Estimates, from a fitted model

For each compound: ML-estimated Young modulus [GPa]; ML-estimated atomic volume [Å³/atom]
Nb₁.₉Mn₁.₁ | 190 15.7
Cu₅.₉Nb₇.₁ | 200 15.0
Hg₀.₉₂Ni₄Sb₃.₆Ge₈.₄ | 120 18.4
Ta₀.₂₃V₀.₇₇Si | 290 13.7
Cu3 Pb1 | 90 15.1
In1 Lu3 O6 | 190 13.7
CsFePO4 | 56 16.5
ErNb4 | 78 20
Ca1 Gd2 O7 V2 | 200 12.0
As1 O1 Pt1 [No. 29] | 150 14.2
Au3 Ge2 | 64 17.9
C5 Mn1 Rh1 Ta1 Ti1 Zr1 | 330 10.9
Mg3 Pt5 | 180 15.6
Fe1 Zr1 | 170 16.3
Au2 Co3 Gd1 [No. 191] | 150 16.1
V23 Y6 [No. 225] | 74 17.2